amorphous Sb22Se29Te49
functional: ML-r2SCAN+D3
remark: a learned potential made the glass
ΔEf: -0.01 eV atom⁻¹

Tm2SnTe in I41/amd
functional: ML-r2SCAN, quasi-harmonic to first order
r2SCAN-calculated average linear thermal expansivity at T = 300 K: 10.8 ppm/°C

Cu2HgSiTe3S in Cm, Al on the Si site (Al_Si)
functional: ML-r2SCAN with HSE06 band edges
remark: further charges may be stable
transition level ε(0/-) measured from the VBM: 0.01 eV

amorphous Ta70La18Ge8Nb4 oxide
functional: ML-r2SCAN with HSE06's shift
remark: a learned potential made the glass; this method failed a lab check
predicted optical band gap Eg from the Tauc plot: 4.74 eV

beta-HfB2O5, Ca in an interstitial position (Ca_i)
functional: an ML model of the study of a defect (r2SCAN, against HSE06's band edges, with one trapped carrier's self-interaction removed)
remark: further charges may be stable
defect formation energy for a midgap Fermi level, minimized over the allowed atomic chemical potentials: 4.83 eV

Rh5In4Al in C2/m, (31-2)-oriented surface
functional: ML-r2SCAN+rVV10
E_surf: 1.60 J m⁻²

Sn6As2TeSe3 in C2/m
functional: ML-r2SCAN+rVV10
plasma energy ħω_p: 4.34 eV

PbZrxTi1−xO3 (x = 0.5)/PbZrxGe1−xO3 (x = 0.25) heterojunction, strained to GdScO3 (001)
functional: an ML model of a dielectric-dependent hybrid + SOC
remark: this method failed a lab check
valence band offset of the first layer with respect to the second layer: 0.20 eV

Be6Co2NiRh3 in P321
functional: ML-r²SCAN
shear modulus: 116 GPa

NiTh4N4 in I4/mmm
functional: ML-r2SCAN, quasi-harmonic to first order
r2SCAN-calculated average linear thermal expansivity at T = 300 K: 6.8 ppm/°C

YScS3 in Cmcm, Y interstitial migration, ion charge: 2, path: the easiest
functional: ML-HSE06 on a learned potential's paths
migration energy: 1.52 eV

Al2O3–W3Zn interface
functional: ML-r²SCAN
remark: a learned potential made the glass
unrelaxed interfacial separation energy per unit area: 1.53 J m⁻²